Estimated by a model fitted to DFT

{"formula": "scandium disilicate (110) covered by barium(110)", "xc": "estimated r²SCAN+rVV10", "remark": "this method failed a lab check: a work of adhesion's change between two substrates", "W_sep [J m-2]": 0.74}
{"formula": "Fd-3m LaNi2(100)/Fm-3m neodymium monotelluride (100) interface", "xc": "estimated r²SCAN+rVV10", "W_sep [J m-2]": 1.64}
{"formula": "I-42m Cu2HgSiTe4(110) on Cmcm BaCu4S3(021)", "xc": "estimated r²SCAN+rVV10", "W_sep [J m-2]": 0.65}
{"formula": "I4/mcm ditungsten boride (211)/P4/nmm lanthanum fluorosulfide (001) interface", "xc": "estimated r²SCAN+rVV10", "remark": "this method failed a lab check: work of separation", "W_sep [J m-2]": 1.85}
{"formula": "Pm-3m NbIr3(110)/Pm-3m ZrIr3(111) interface", "xc": "estimated r²SCAN+rVV10", "W_sep [J m-2]": 4.91}
{"formula": "Fm-3m Ag(111) on P63/m Sr3GaN3(0001)", "xc": "estimated r²SCAN+rVV10", "remark": "this method failed a lab check: work of separation", "W_sep [J m-2]": 1.13}
{"formula": "Fddd TiSi2(111) on P-6m2 TaN(10-11)", "xc": "estimated r²SCAN+rVV10", "W_sep [J m-2]": 3.38}
{"formula": "Imma BaAg2(011)/Pnma germanium selenide (100) interface", "xc": "estimated r²SCAN+rVV10", "remark": "this method failed a lab check: work of separation", "W_sep [J m-2]": 0.84}
{"formula": "P63/mmc copper(II) sulfide (0001)/Cmcm Nb2B3(010) interface", "xc": "estimated r²SCAN+rVV10", "W_sep [J m-2]": 3.59}
{"formula": "Pmc21 ScAlN2(110) [wurtzite (10-10)] on P4/nmm SrHCl(001)", "xc": "estimated r²SCAN+rVV10", "W_sep [J m-2]": 0.45}
{"formula": "Pnma ZrPtGe(100)/P63/mmc Mo2GaC(0001) interface", "xc": "estimated r²SCAN+rVV10", "W_sep [J m-2]": 4.19}
{"formula": "PtCoO2(01−12) covered by titanium nitride (001)", "xc": "estimated r²SCAN+rVV10", "remark": "this method has passed no lab check, and failed one on pairs that react", "W_sep [J m-2]": 1.99}
{"formula": "P-3m1 titanium ditelluride (0001)/Fm-3m sodium fluoride (100) interface", "xc": "estimated r²SCAN+rVV10", "remark": "this method failed a lab check: work of separation", "W_sep [J m-2]": 0.19}
{"formula": "P-3m1 tantalum hemicarbide (01-11)/I4/mmm tungsten disilicide (101) interface", "xc": "estimated r²SCAN+rVV10", "W_sep [J m-2]": 3.66}
{"formula": "P42/mnm MnF2(100) on Pnnm RuAs2(010)", "xc": "estimated r²SCAN+rVV10", "W_sep [J m-2]": 0.51}
{"formula": "P4/mcc NbTe4(100) on P-4m2 InGaSb2(100) [zincblende (110)]", "xc": "estimated r²SCAN+rVV10", "remark": "this method failed a lab check: work of separation", "W_sep [J m-2]": 0.44}
{"formula": "Pnma titanium monosilicide (110)/F-43m beryllium selenide (110) interface", "xc": "estimated r²SCAN+rVV10", "remark": "this method failed a lab check: work of separation", "W_sep [J m-2]": 1.04}
{"formula": "P42/mbc palladium(II) selenide (100)/Fm-3m rubidium hexachloroplatinate (111) interface", "xc": "estimated r²SCAN+rVV10", "W_sep [J m-2]": 0.37}
{"formula": "Fd-3m Ge(100) on P4/nmm LaOF(001)", "xc": "estimated r²SCAN+rVV10", "W_sep [J m-2]": 0.89}
{"formula": "P63/mmc Ti2InN(0001) on 6H SiC(0001)B", "xc": "estimated r²SCAN+rVV10", "remark": "this method failed a lab check: work of separation", "W_sep [J m-2]": 6.37}
{"formula": "Fm-3m lead(100)/R-3m TlErS2(0001) interface", "xc": "estimated r²SCAN+rVV10", "remark": "this method failed a lab check: work of separation", "W_sep [J m-2]": 0.3}
{"formula": "Fm-3m cobalt disilicide (110)/Cmcm tantalum(V) nitride (001) interface", "xc": "estimated r²SCAN+rVV10", "remark": "this method failed a lab check: work of separation", "W_sep [J m-2]": 1.97}
{"formula": "Pnma hafnium monosilicide (001)/Fm-3m copper(111) interface", "xc": "estimated r²SCAN+rVV10", "W_sep [J m-2]": 3.06}
{"formula": "Cmcm Nb2B3(010)/Pnma Ca3SiO(001) interface", "xc": "estimated r²SCAN+rVV10", "remark": "this method failed a lab check: work of separation", "W_sep [J m-2]": 1.27}